Rough figures, taken from calculations and perturbed at random

Compound, Space group, System, Functional, Remark, Result
InGaZnO4, P2/m, "complex of F substituting for O and Sn at a site normally held by In at nearest-neighbour separation, an ordered alloy", approximate HSE06, -, "binding energy, neutral complex from neutral partners -0.37 eV"
HfZrO4, Pc, "Y substituting for Hf beside a La atom occupying a Zr site, an ordered alloy", approximate HSE06, -, binding energy for La_Zr(0) + Y_Hf(0) → La_Zr–Y_Hf(0) 0.37 eV
α-Al2O3, -, extra Cu atom between lattice sites next to the Ca-on-Al substitution, approximate HSE06, the host may rearrange around Ca_Al–Cu_i(-2), thermodynamic 0/-2 level above the valence band 7.1 eV
CaF2, -, "interstitial Cu atoms, q = +2, fluorite-type, unpaired electrons: 1", approximate r2SCAN, -, migration enthalpy (in all three dimensions) 1.65 eV
monoclinic HfO2, P21/c, C_O substitutional defect paired with Sr at a site normally held by Hf at nearest-neighbour distance, approximate HSE06, -, energy released by the reaction C_O(+4) + Sr_Hf(-2) → C_O–Sr_Hf(+2) 2.79 eV
GaN, -, "Mg(i)(+2), wurtzite", approximate HSE06, -, diffusion barrier (in all three dimensions) 2.1 eV
alpha-quartz SiO2, -, P on the Si sublattice directly beside a single C atom replacing Si, approximate HSE06, the host may rearrange around C_Si–P_Si(-1), binding energy (attraction positive) for C_Si(0) + P_Si(-1) → C_Si–P_Si(-1) 1.07 eV
LiTaO3, -, "F_O-V_O pair in charge state +1, rhombohedral", approximate r2SCAN, -, long-range migration barrier (at least along [1 2 -1]) 1.75 eV
wurtzite ZnO, P63mc, complex of Na on the Zn sublattice and a single Li atom replacing Zn at nearest-neighbour separation, approximate HSE06, -, transition level below conduction band (-1/-2) 1.33 eV
wurtzite AlN, P63mc, Ga_Al-V_Al complex, approximate HSE06, Ga_Al–v_Al can rearrange into a lower defect; v_Al can rearrange into a lower defect, binding energy (positive if they attract) (Ga_Al(0) + v_Al(+1) → Ga_Al–v_Al(+1)) -0.19 eV
GaAs, F-43m, "Ru interstitial [0], zinc-blende, unpaired electrons: 2", approximate r2SCAN, "The search reached its limit of time before it had tried every likely hop, so a lower path is likelier than usual", migration barrier (in all three dimensions) 0.98 eV
β-Ga2O3, C2/m, F substituting for O directly beside one Cl atom in place of a host O atom, approximate HSE06, -, binding energy with the Fermi level at the host's own trapped hole's level 0.07 eV